In place of calculations or measurements, all entries below give a machine-learned model's estimate of what the named method would yield. Some random noise has been added.

What does estimated HSE06 hybrid DFT give for the binding energy of the complex (neutral pair from neutral constituents, positive if bound) of interstitial Nb next to interstitial Pd in zinc-blende SiGe (F-43m, an ordered alloy)? about 1.10 eV.
Using estimated r2SCAN meta-GGA, we find that the dopant segregation energy (positive if the dopant prefers the semiconductor interior to every interface site) for interstitial carbon located at the Si(111)/Er5Si3 boundary (remark: an idealized interface) is about -3.5 eV.
For a complex of a calcium dopant on a silicon site and interstitial vanadium in zincblende SiGe (ordered alloy phase), the estimated HSE06 hybrid DFT E$_b$ (neutral defects, positive means attraction) is about 2.27 eV.
For As on O's site next to interstitial Au in InGaZnO4 (P2/m, an ordered alloy), the pair binding energy (neutral defects, energy released on pairing) at the estimated HSE06 hybrid DFT level of theory is about 0.86 eV.
[estimated HSE06 hybrid DFT] The binding energy Eb for neutral defects (positive = bound) for a palladium-on-gallium substitution paired with sulfur at an interstitial site in beta-Ga₂O₃ is 1.6 eV.
The association energy (neutral defects, energy cost of separating the pair) that estimated HSE06 hybrid DFT assigns to an In–Au defect pair (In_Si–Au_Si) in diamond cubic Si is 0.7 eV.
Next is one sodium atom in an interstitial position at an interface site in the amorphous TaYO4/Si(100) stack (remark: an idealized interface; a learned potential made the glass), where estimated r2SCAN meta-GGA puts the segregation energy (final minus initial energy as the dopant leaves the semiconductor interior for the best interface site) at -2.7 eV.
The table lists the estimated HSE06 hybrid DFT total binding energy (neutral cluster relative to all its separate neutral parts, positive if bound) for a vacancy with one Mg and two As on neighbouring lattice sites in Ge as 5.06 eV.
Our estimated HSE06 hybrid DFT estimate of the association energy (neutral defects, energy cost of separating the pair) for the Zn(Ge)–Br(O) complex in tetragonal GeO2 is 4.4 eV.
Density functional theory with estimated HSE06 hybrid DFT puts the binding energy (positive if they attract) (between neutral defects) for the Re_{Si}-Cuᵢ associate in silicon (Si) at 1.7 eV.
Method: estimated r2SCAN+rVV10; property: work of separation; structure: an overlayer of Pd(001) on C-terminated WC(0001) with oxygen at a dose of 8.0e14 cm^-2 at the buried interface (remark: this method has passed no lab check, and failed one on pairs that react); value: 1.3 J m-2.
The predicted interfacial segregation energy (energy at the preferred interface site, taking the semiconductor interior as zero) for one tin atom in place of a host Si atom where Yb3Ge5 meets Si(111) (remark: an idealized interface), using estimated r2SCAN meta-GGA, is 0.17 eV.
Estimated pairing energy (neutral pair from neutral constituents, positive means attraction) for interstitial Mo next to interstitial W in C (Fd-3m) (estimated HSE06 hybrid DFT): 4.03 eV.
For an interstitial platinum atom placed at the Pt (fcc)-on-SiGe(110) interface (remark: an idealized interface), the interfacial segregation energy at the estimated r2SCAN meta-GGA level of theory is about -2.5 eV.
Using estimated r2SCAN meta-GGA, we find that the segregation energy per atom (most stable interface position minus a position inside the semiconductor) for nickel at an interstitial site at the junction of Y3Si5 (AlB2 type with ordered vacancies) and SiGe(100) (remark: an idealized interface) is -0.84 eV.
For the vacancy–Hf complex (V_P–Hf_i) in gallium phosphide, the estimated HSE06 hybrid DFT binding energy of the complex (neutral pair from neutral constituents, energy released on pairing) is 2.4 eV.
For a system consisting of a vacancy decorated with three Te on adjacent substitutional sites in germanium (Ge) with a single oxygen interstitial attached, the estimated HSE06 hybrid DFT interstitial binding energy (relative to the existing neutral cluster and a distant neutral interstitial, positive if bound) is 0.9 eV.
For carbon occupying one Ge site at the buried interface of VRh-covered Ge(111) (remark: an idealized interface), estimated r2SCAN meta-GGA gives the segregation energy (best interface site versus semiconductor bulk, negative values favour pile-up) as -0.67 eV.
